Learned estimates of DFT results for possibly hypothetical materials:

ML-r²SCAN run on orthorhombic B4 Ca1 Cr1 in Pbam finished: universal anisotropy index = 0.16
ML-r²SCAN run on triclinic Ru1 Si3 in P1̄ finished: universal anisotropy index = 0.4
ML-r2SCAN+rVV10 run on tetragonal As1 Te4 in P4/mcc finished: universal anisotropy index = 4
ML-r²SCAN run on tetragonal La3 Ni1 Sn11 in P4/mmm finished: universal anisotropy index = 0.25
ML-r2SCAN+rVV10 run on monoclinic C7 F6 Mg1 O5 in P2₁/c finished: universal anisotropy index = 3
ML-r2SCAN+rVV10 run on trigonal Ba1 P2 Sn2 in P3̄m1 finished: universal anisotropy index = 1.3
ML-r²SCAN run on cubic Au1 In1 Pd1 Y1 in F4̄3m finished: universal anisotropy index = 0.3
ML-r²SCAN run on rhombohedral Cu4 Ge3 La2 Pt1 in R3̄m finished: universal anisotropy index = 0.9
ML-r2SCAN+rVV10 run on rhombohedral I1 Rb2 Se1 in R3̄m finished: universal anisotropy index = 1.1
ML-r²SCAN run on YMgTi2Cu2 in P-3m1 finished: universal anisotropy index = 0.5
ML-r²SCAN run on Si2ScPd3As4 in P-4m2 finished: universal anisotropy index = 1.3
ML-r²SCAN run on rhombohedral Mg3 Ru4 Th1 in R3̄m finished: universal anisotropy index = 0.7